Estimates for ideal, clean interfaces

Compound & Functional & Remark & W$_{sep}$ [J/m2] \\
\hline
Sb$_2$S$_3$(101) (Pnma) covered by YIr$_2$(110) (Fd-3m) & ML-estimated r2SCAN+rVV10 & this method failed a lab check: work of separation & 2.37 \\
NiTe$_2$(0001) (P-3m1) covered by TaRu(101) (P4/mmm) & ML-estimated r2SCAN+rVV10 & - & 2.3 \\
NiAs(10-10) (P6$_3$/mmc) covered by TaB$_2$(10-11) (P6/mmm) & ML-estimated r2SCAN+rVV10 & - & 1.79 \\
R-3m LiPb(10-11) on Pm-3m ThRh3(100) & ML-estimated r2SCAN+rVV10 & - & 3.14 \\
P63/mmc ZrNi3(10-10) on Pna21 ZnGeN2(100) & ML-estimated r2SCAN+rVV10 & this method failed a lab check: work of separation & 3.24 \\
Mo$_2$C(010) (Pbcn) covered by ZrB$_{12}$(111) (Fm-3m) & ML-estimated r2SCAN+rVV10 & - & 5.29 \\
Fm-3m HoS(100) on C2/m Pt3Si(110) & ML-estimated r2SCAN+rVV10 & - & 2.41 \\
CuInSe$_2$(101) (I-42d) covered by TiAl(101) (P4/mmm) & ML-estimated r2SCAN+rVV10 & this method failed a lab check: work of separation & 1.92 \\